Estimated by a model fitted to DFT

Crystal	Functional	Remark	Work of separation W_sep [J/m2]
Cr(110) (Im-3m)/B(11-20) (R-3m) stack	ML-predicted r2SCAN+rVV10	this method failed a lab check: work of separation	3.81